Estimated by a model fitted to DFT

Formula & Functional & Ideal work of separation (W_sep) [J m⁻²] \\
\hline
Fm-3m LaSb(100) on Fm-3m Pd(111) & ML-r2SCAN+rVV10 & 2.78 \\
Pnma Ru2Si(010) on P4/mbm Mo3B2(110) & ML-r2SCAN+rVV10 & 5.48 \\